Estimates for ideal, clean interfaces

| formula | theory | work of separation [J/m²] |
|---|---|---|
| Fd-3m C(110) on P21/m ZrSe3(001) | ML-estimated r²SCAN+rVV10 | 0.41 |